Machine-learning estimates, not calculations

Within ML-estimated r2SCAN, migration of the nickel interstitial in strontium titanium oxide (SrTiO<sub>3</sub>) [I4/mcm, No. 140] (tetragonal, charge state +1) is found to have a migration barrier of 1.66 eV.
As on O's site next to C on Hf's site in monoclinic HfO2 [P21/c] was studied in ML-estimated HSE06 (remark: shallow levels aren't counted), where its transition level above valence band (+3/+1) equals 2.57 eV.
V<sub>Zn</sub>-mediated Al<sub>Zn</sub> diffusion in zinc(II) sulfide (ZnS) [F-43m, No. 216] (zinc-blende, charge state -1) was studied in estimated HSE06, where its migration barrier equals 1.64 eV.
Substitutional barium on the tin site neighboring copper at an interstitial site (Ba<sub>Sn</sub>–Cu<sub>i</sub>) in rutile stannic oxide was studied in ML-HSE06 (remark: shallow levels aren't counted), where its transition level above valence band (+2/+1) equals 0.2 eV.
Substitutional aluminum on the gallium site neighboring substitutional phosphorus on the gallium site (AlGa–PGa) in beta-gallia was studied in estimated HSE06, where its binding energy (positive if they attract) (Al_Ga(0) + P_Ga(0) → Al_Ga–P_Ga(0)) equals 0.04 eV.
Within ML-estimated HSE06, Mg on Al's site next to P on N's site in wurtzite AlN [P63mc] (remark: shallow levels aren't counted) is found to have a transition level below conduction band (+5/+4) of 5.32 eV.
Within surrogate HSE06, chlorine at an interstitial site neighboring oxygen at an interstitial site (Cl<sub>i</sub>–O<sub>i</sub>) in 4H-carborundum [P6<sub>3</sub>mc, No. 186] is found to have a binding energy (positive if they attract) (Cl_i(-1) + O_i(0) → Cl_i–O_i(-1)) of 1.75 eV.
Within ML-HSE06, fluorine at an interstitial site neighboring sodium at an interstitial site (F<sub>i</sub>–Na<sub>i</sub>) in sinoite (disilicon dinitride oxide) is found to have a binding energy (positive if they attract) (F_i(-1) + Na_i(-1) → F_i–Na_i(-2)) of 1.38 eV.
O on F's site next to Sr on Ca's site in CaF2 [Fm-3m] was studied in estimated HSE06 (remark: shallow levels aren't counted), where its transition level above valence band (+2/+1) equals 0.87 eV.
Te on O's site next to interstitial N in alpha-quartz GeO2 [P3121] was studied in ML-predicted HSE06, where its binding energy (positive if they attract) (between neutral defects) equals 0.88 eV.
Within surrogate HSE06, Ga on Ge's site next to interstitial Co in diamond-cubic Ge [Fd-3m] is found to have a binding energy (positive if they attract) (Ga_Ge(-1) + Co_i(+1) → Ga_Ge–Co_i(0)) of 0.42 eV.
Within ML-r2SCAN, V<sub>Zn</sub>-mediated Ge<sub>Zn</sub> diffusion in zinc(II) selenide (ZnSe) (charge state -2) is found to have a migration barrier of 1.6 eV.
Within ML-estimated r2SCAN, migration of the indium interstitial in stannous oxide (SnO) [P4/nmm, No. 129] (tetragonal, charge state +3) is found to have a migration barrier of 0.79 eV.
Within surrogate HSE06, substitutional sulfur on the silicon site neighboring a missing silicon atom (SSi–VSi) in zinc-blende GeSi (an ordered alloy) is found to have a binding energy (positive if they attract) (Fermi level at the valence band's top) of 0.54 eV.
Within surrogate HSE06, substitutional beryllium on the indium site neighboring substitutional selenium on the oxygen site (BeIn–SeO) in cubic indium sesquioxide (remark: shallow levels aren't counted) is found to have a transition level above valence band (+1/-1) of 1.98 eV.
Within ML-r2SCAN, S migration by the vacancy mechanism in TaN [P-6m2] (WC-type, on Ta's site, paired with a vacancy of Ta) is found to have a migration barrier of 3.71 eV.
Substitutional barium on the zirconium site neighboring substitutional tantalum on the hafnium site (BaZr–TaHf) in hafnium zirconate (HfZrO<sub>4</sub>) [Pc, No. 7] (an ordered alloy) was studied in surrogate HSE06 (remark: shallow levels aren't counted), where its transition level above valence band (+2/+1) equals 0.6 eV.
V<sub>Cd</sub>-mediated Si<sub>Cd</sub> diffusion in cadmium(II) telluride (CdTe) (charge state 0) was studied in ML-r2SCAN, where its migration barrier equals 1.72 eV.
Substitutional chlorine on the oxygen site neighboring substitutional molybdenum on the zinc site (ClO–MoZn) in zinc(II) oxide (ZnO) was studied in estimated HSE06, where its binding energy (positive if they attract) (Cl_O(+1) + Mo_Zn(+3) → Cl_O–Mo_Zn(+4)) equals -1.76 eV.
Ta on Zr's site next to Ti on Zr's site in monoclinic ZrO2 [P21/c] was studied in surrogate HSE06, where its binding energy (positive if they attract) (Ta_Zr(+1) + Ti_Zr(0) → Ta_Zr–Ti_Zr(+1)) equals 0.08 eV.
Sc on Si's site next to Te on Si's site in diamond cubic Si [Fd-3m] was studied in estimated HSE06, where its binding energy (positive if they attract) (Sc_Si(-1) + Te_Si(+2) → Sc_Si–Te_Si(+1)) equals 1.53 eV.
Migration of the iodine interstitial in aluminium oxide (Al<sub>2</sub>O<sub>3</sub>) [R-3c, No. 167] (corundum, charge state +3) was studied in ML-estimated HSE06, where its migration barrier equals 2.81 eV.
Within ML-predicted HSE06, substitutional fluorine on the oxygen site neighboring substitutional rhenium on the titanium site (FO–ReTi) in rutile (titania) is found to have a binding energy (positive if they attract) (between neutral defects) of 0.03 eV.
Substitutional iron on the boron site neighboring substitutional silicon on the boron site (FeB–SiB) in h-boron nitride was studied in ML-predicted HSE06 (remark: shallow levels aren't counted), where its transition level above valence band (0/-1) equals 4.21 eV.